Estimates for ideal, clean interfaces

Nb4AlC3(0001) (P63/mmc)/YCuO2(11-20) (P63/mmc) junction by ML-r2SCAN+rVV10 (remark: this method failed a lab check: work of separation) → work of separation (WoS) 1.8 J/m²
Pnma Ru4Si3(001) on Pnma NdRhO3(100) by ML-r2SCAN+rVV10 (remark: this method failed a lab check: work of separation) → work of separation (WoS) 3.2 J/m²
NbRh3(100) (Pm-3m)/Ba2ZrS4(001) (I4/mmm) junction by ML-r2SCAN+rVV10 (remark: this method failed a lab check: work of separation) → work of separation (WoS) 1.7 J/m²
TiAl3(001) (I4/mmm)/Th(100) (Fm-3m) junction by ML-r2SCAN+rVV10 → work of separation (WoS) 2.6 J/m²
TiSi(001) (Pnma)/AgYTe2(100) (P-421m) junction by ML-r2SCAN+rVV10 (remark: this method failed a lab check: work of separation) → work of separation (WoS) 0.9 J/m²
MgF2(100) (P42/mnm)/Rb2PtCl6(100) (Fm-3m) junction by ML-r2SCAN+rVV10 → work of separation (WoS) 0.2 J/m²
Fm-3m CaSe(100) on Pmn21 Cu2HgSiSe4(010) by ML-r2SCAN+rVV10 → work of separation (WoS) 0.4 J/m²
CuAlO2(11-20) (P63/mmc)/K2Te(111) (Fm-3m) junction by ML-r2SCAN+rVV10 → work of separation (WoS) 0.5 J/m²
HfB2(11-20) (P6/mmm)/Ti9Se2(010) (Pbam) junction by ML-r2SCAN+rVV10 → work of separation (WoS) 3 J/m²
Al5C3N(0001) (P63/mmc)/CaBr2(010) (Pnnm) junction by ML-r2SCAN+rVV10 → work of separation (WoS) 0.2 J/m²
Cu2ZnSiTe4(110) (I-42m)/ZnTe(110) (F-43m) junction by ML-r2SCAN+rVV10 → work of separation (WoS) 0.6 J/m²
K(110) (Im-3m)/InGaO3(0001) (P63/mmc) junction by ML-r2SCAN+rVV10 (remark: this method failed a lab check: work of separation) → work of separation (WoS) 1.6 J/m²